# Neural-network predictions (not first-principles results)

[ML-r2SCAN] Eu3OsO7 (space group Cmcm), (113) surface: surface formation energy = 1.1 J m⁻²